# Predictions of a model fitted to DFT for materials that may not exist (not simulated directly)

ML-r2SCAN+rVV10 gives GdYSe3I2O8 (space group P-1, No. 2) an estimated Eg of 2.59 eV.
ML-r2SCAN+rVV10 predicts that amorphous Ge39Ga11Se50 (remark: a learned potential made the glass) has a formation energy per atom (E_form) of -0.22 eV/atom.
ML-r2SCAN predicts that a TaSb gate electrode on a-HfO2 (remark: a learned potential made the glass; this method failed a lab check) has an effective work function (EWF) of 4.50 eV.
ML-r2SCAN gives La2VRe3Ge4 (lanthanum vanadium rhenium germanide) (space group P4322, No. 95) a B0 of 141 GPa.
ML-r2SCAN gives LuY(BO3)2 (space group P-1) an elastic shear modulus of 64 GPa.
ML-r2SCAN+rVV10 gives C11H9CeN2O7 (space group P-1, No. 2) a B0 of 27.6 GPa.
ML-r2SCAN predicts that amorphous Ga0.55Mg0.45O1.28 (remark: a learned potential made the glass) has an estimated band gap Eg including band-tail states of 3.22 eV.
ML-r2SCAN gives amorphous B86Fe14 (remark: a learned potential made the glass) a density ρ of 5.24 g cm⁻³.